Estimates for ideal, clean interfaces

Pnma IrSi(101) on P4/mmm MnAl(001) by ML-predicted r2SCAN+rVV10 -> W_sep 3.66 J m-2
vanadium(110) (Im-3m)/lanthanum oxyfluoride (100) (P4/nmm) stack by ML-predicted r2SCAN+rVV10 (remark: this method failed a lab check: work of separation) -> W_sep 1.72 J m-2